Learned estimates of DFT results for possibly hypothetical materials (not calculations):

ML-r2SCAN+rVV10 with HSE06 band edges run on cubic TiN(100) deposited on mullite-type Bi₂Al₄O₉(010) (remark: this method failed a lab check) finished: electron barrier = 0.7 eV
ML-r2SCAN meta-GGA run on Mg6Zr9N16 [I-42m], (001) surface finished: surface energy = 1.2 J/m2